Estimated by a model fitted to DFT

tungstenite (tungsten disulfide) (P63/mmc), H–F defect pair (H_{i}–F_{i}) / estimated HSE06 / binding energy (positive if they attract) (F_i(-1) + H_i(+1) → F_i–H_i(0)) 1.09 eV
zinc-blende SiGe, Zn–Pt defect pair (Zn_{Si}–Pt_{Si}), alloy in an ordered configuration / ML-predicted HSE06 / binding energy (positive if they attract) (Fermi level at mid-gap) 0.24 eV
orthorhombic nickel monosilicide, diffusion of the Hf_{Ni}-V_{Ni} complex / ML-r2SCAN / migration barrier 2.29 eV
bixbyite indium(III) oxide (Ia-3), F–Ca defect pair (F_{i}–Ca_{In}) / ML-HSE06 (remark: shallow levels aren't counted) / transition level above valence band (0/-1) 0.9 eV
anatase titanium dioxide, Y–As defect pair (Y_{Ti}–As_{O}) / surrogate HSE06 / binding energy (positive if they attract) (As_O(0) + Y_Ti(-1) → As_O–Y_Ti(-1)) 0.04 eV
alpha-quartz silica (P3221), S–F defect pair (S_{O}–F_{O}) / ML-predicted HSE06 (remark: shallow levels aren't counted) / transition level below conduction band (+2/+1) 7.29 eV
hexagonal boron nitride, vacancy–Na defect pair (V_{B}–Na_{B}) / ML-predicted HSE06 / binding energy (positive if they attract) (Na_B(0) + v_B(0) → Na_B–v_B(0)) 4.54 eV
wurtzite zinc oxide, Sn–P defect pair (Sn_{Zn}–P_{Zn}) / ML-estimated HSE06 / binding energy (positive if they attract) (P_Zn(+1) + Sn_Zn(+1) → P_Zn–Sn_Zn(+2)) -0.07 eV
wurtzite GaN (P63mc), Re on Ga's site next to interstitial Cr / ML-predicted HSE06 / binding energy (positive if they attract) (Re_Ga(+1) + Cr_i(+1) → Re_Ga–Cr_i(+2)) 0.55 eV
zinc-blende ZnSe (F-43m), Li on Zn's site next to interstitial Cu / estimated HSE06 / binding energy (positive if they attract) (between neutral defects) 3.12 eV
germanium-I, H–Te defect pair (H_{i}–Te_{Ge}) / estimated HSE06 / binding energy (positive if they attract) (Fermi level at mid-gap) 1.16 eV
wurtzite aluminum nitride, Cd–B defect pair (Cd_{Al}–B_{Al}) / ML-predicted HSE06 (remark: shallow levels aren't counted) / transition level above valence band (+1/0) 0.36 eV
hafnium silicate (HfSiO4) (I41/amd), vacancy–Re defect pair (V_{Hf}–Re_{Hf}) / ML-HSE06 / binding energy (positive if they attract) (Re_Hf(-3) + v_Hf(-4) → Re_Hf–v_Hf(-7)) -2.56 eV
monoclinic HfO2 (P21/c), Ta on Hf's site next to interstitial Mn / surrogate HSE06 / binding energy (positive if they attract) (between neutral defects) 0.77 eV
4H-silicon carbide (P63mc), H–S defect pair (H_{i}–S_{Si}) / estimated HSE06 / binding energy (positive if they attract) (S_Si(0) + H_i(-1) → S_Si–H_i(-1)) 0.79 eV
zinc-blende GaP (F-43m), Zr on Ga's site next to interstitial Cr / ML-estimated HSE06 / binding energy (positive if they attract) (Zr_Ga(+1) + Cr_i(0) → Zr_Ga–Cr_i(+1)) 0.53 eV
ZnGaInO4 (P2/m, No. 10), substitutional B impurity at the Zn site complexed with interstitial Li, compositionally ordered alloy / surrogate HSE06 / binding energy (positive if they attract) (B_Zn(+1) + Li_i(+1) → B_Zn–Li_i(+2)) 0.01 eV
cubic calcium fluoride, vanadium interstitial paired with substitutional In on the Ca site / surrogate HSE06 / binding energy (positive if they attract) (In_Ca(-1) + vanadium_i(-1) → In_Ca–vanadium_i(-2)) 0.51 eV
rutile germania (P42/mnm), C–Ag defect pair (C_{Ge}–Ag_{Ge}) / surrogate HSE06 (remark: shallow levels aren't counted) / transition level above valence band (+1/0) 0.48 eV
zinc-blende ZnS, Li–vacancy defect pair (Li_{i}–V_{S}) / ML-HSE06 / binding energy (positive if they attract) (Fermi level at the conduction band's bottom) 1.65 eV
alpha-aluminum oxide, K–Sn defect pair (K_{i}–Sn_{Al}) / surrogate HSE06 / binding energy (positive if they attract) (Sn_Al(-1) + K_i(-1) → Sn_Al–K_i(-2)) 1.14 eV
monoclinic zirconium dioxide, vacancy–Te defect pair (V_{O}–Te_{O}) / ML-estimated HSE06 (remark: shallow levels aren't counted) / transition level above valence band (-1/-2) 5.08 eV
rhombohedral perovskite LAO, Ga–Ba defect pair (Ga_{Al}–Ba_{Al}) / ML-estimated HSE06 (remark: shallow levels aren't counted) / transition level above valence band (+2/+1) 0.31 eV
zinc-blende gallium arsenide (F-43m), Ni–Ni defect pair (Ni_{i}–Ni_{i}) / ML-estimated HSE06 / binding energy (positive if they attract) (between neutral defects) 0.26 eV